Estimates for ideal, clean interfaces

Within ML-predicted r²SCAN+rVV10, the scheelite-structured LiYF4(112)–Ba(110) interface (remark: this method failed a lab check: a work of adhesion's change between two substrates) is found to have an interfacial work of separation of 0.5 J m⁻².
Within ML-predicted r²SCAN+rVV10, cubic ScPt(110) with a hexagonal La(0001) overlayer is found to have an interfacial work of separation of 2.1 J m⁻².
Within ML-predicted r²SCAN+rVV10, rock-salt NaI(110) with a cubic HfRu(110) overlayer (remark: this method failed a lab check: work of separation) is found to have an interfacial work of separation of 0.8 J m⁻².
Within ML-predicted r²SCAN+rVV10, monoclinic TaAs2(20-1) with an orthorhombic PtSi(101) overlayer is found to have an interfacial work of separation of 2.1 J m⁻².